Machine-learned estimates follow: all values approximate what the named method would give, and none is a calculation or measurement. Some random noise has been added.

The surrogate HSE06 hybrid DFT prediction for the pairing energy for neutral defects (positive if bound) of the Sb-Li pair (Sb_O–Liᵢ) in rhombohedral LaAlO₃ (R3̄c) is 3.3 eV.
Property: binding energy E_b (positive means attraction) for neutral pair from neutral constituents; system: a nearest-neighbor As_Al–As_O pair in corundum (alumina); surrogate HSE06 hybrid DFT value: 5.4 eV.
Property: association energy (> 0 is attractive) for neutral defects; system: a defect pair of interstitial carbon and interstitial palladium in ceria (CeO2); surrogate HSE06 hybrid DFT value: 3.3 eV.
If you need the relaxed film-substrate work of separation for a layer of osmium (0001) on a substrate of zinc oxide (10-10) (wurtzite structure) with 11.9 atoms of oxygen per square nanometre sandwiched between them (remark: this method failed a lab check: a work of adhesion's change between two substrates), surrogate r2SCAN+rVV10 gives 0.5 J m-2.
Density functional theory with surrogate r2SCAN meta-GGA puts the energy of segregation (dopant at the optimal interface site minus dopant in the semiconductor) for substitutional tin at an interface site in the Mn5Ge3/SiGe (110) stack (remark: an idealized interface) at -0.5 eV.
The binding energy Eb (neutral defects, energy released on pairing) for a defect pair of a titanium interstitial and an indium substitutional (Tiᵢ–In_Ge) in diamond-cubic Ge, according to surrogate HSE06 hybrid DFT, is 1.5 eV.
